Estimated by a model fitted to DFT

- monoclinic TaSe3(001)/cubic Co2MnSi(111) interface: ML-r2SCAN+rVV10 work of separation 2.16 J/m²
- cubic V3Sb(100)/bcc Mo(100) interface: ML-r2SCAN+rVV10 work of separation 4.89 J/m²
- cubic LaSe(100)/cubic ThN(111) interface: ML-r2SCAN+rVV10 work of separation 1.58 J/m²
- AuCu3-type TmIn3(100)/orthorhombic IrSi(011) interface: ML-r2SCAN+rVV10 work of separation 2.59 J/m²
- P63/mmc V2AlC(0001) on P63/mmc C(0001): ML-r2SCAN+rVV10 work of separation 1.84 J/m²
- Fm-3m Al(100) on Pm-3n V3Sb(111): ML-r2SCAN+rVV10 work of separation 3.34 J/m²
- rhombohedral Bi4Se3(0001)/fergusonite GdNbO4(010) interface: ML-r2SCAN+rVV10 (remark: this method failed a lab check: work of separation) work of separation 0.3 J/m²
- Fddd RuAl2(101) on I4/mmm Ba4As2O(001): ML-r2SCAN+rVV10 work of separation 1.02 J/m²
- AuCu3-type TmIn3(110)/tetragonal ZnF2(100) interface: ML-r2SCAN+rVV10 (remark: this method failed a lab check: work of separation) work of separation 1.63 J/m²
- hexagonal VP(10-10)/cubic Ir3Ge7(100) interface: ML-r2SCAN+rVV10 work of separation 2.42 J/m²
- I4/mcm Zr2Ni(211) on Fm-3m LaBi(100): ML-r2SCAN+rVV10 work of separation 1.85 J/m²
- cubic HfN(100)/monoclinic Ta2Se3(10-1) interface: ML-r2SCAN+rVV10 work of separation 1.42 J/m²
- Fm-3m Ni(111) on F-43m TaRuSb(110): ML-r2SCAN+rVV10 (remark: this method failed a lab check: work of separation) work of separation 3.95 J/m²
- orthorhombic Sr3Sn2O7(100)/orthorhombic CuSbS2(001) interface: ML-r2SCAN+rVV10 work of separation 0.62 J/m²
- Pm-3m NiAl(110) on Pm-3m YPt3(111): ML-r2SCAN+rVV10 work of separation 3.39 J/m²
- Fd-3m HfMo2(100) on C2/m TaTe2(20-1): ML-r2SCAN+rVV10 work of separation 2.11 J/m²
- orthorhombic FeAl3Si2(100)/β′-NbRu(110) interface: ML-r2SCAN+rVV10 work of separation 3.9 J/m²
- I4/mmm VNi3(112) on Pm-3m TbZn(111): ML-r2SCAN+rVV10 work of separation 3.47 J/m²
- tetragonal HfH2(101)/FeB-type ZrGe(110) interface: ML-r2SCAN+rVV10 work of separation 1.92 J/m²
- orthorhombic Nb3B4(001)/bcc Ra(100) interface: ML-r2SCAN+rVV10 work of separation 1.08 J/m²
- zinc-blende ZnTe(100)/c-BN(110) interface: ML-r2SCAN+rVV10 work of separation 0.35 J/m²
- Cmcm Hf3AlN(010) on Fm-3m NbN(100): ML-r2SCAN+rVV10 work of separation 3.36 J/m²
- orthorhombic LaCrO3(110)/orthorhombic FeP2(010) interface: ML-r2SCAN+rVV10 work of separation 1.84 J/m²
- SiO2(111) (α-cristobalite type)/Ca(001) interface: ML-r2SCAN+rVV10 (remark: this method failed a lab check: a work of adhesion's change between two substrates) work of separation 1.46 J/m²
- cubic SrF2(111)/trigonal Pr2O3(01-11) interface: ML-r2SCAN+rVV10 work of separation 0.92 J/m²
- Td-WTe2(001)/orthorhombic PtSi(100) interface: ML-r2SCAN+rVV10 work of separation 0.72 J/m²
- P6/mmm SrPd5(10-10) on Fd-3m C(100): ML-r2SCAN+rVV10 (remark: this method failed a lab check: work of separation) work of separation 3.5 J/m²
- cubic YMg(100)/cubic ZrMo2(111) interface: ML-r2SCAN+rVV10 work of separation 3.18 J/m²
- cubic RbAu(110)/hexagonal SrIn2P2(10-10) interface: ML-r2SCAN+rVV10 work of separation 0.51 J/m²
- P-42m AgIn5Se8(001) on F-43m SiGe(110): ML-r2SCAN+rVV10 work of separation 0.61 J/m²
- bcc Na(100)/tetragonal ZrAl3(001) interface: ML-r2SCAN+rVV10 work of separation 1.06 J/m²
- B2 VTc(111)/cubic LaMg(111) interface: ML-r2SCAN+rVV10 work of separation 3.22 J/m²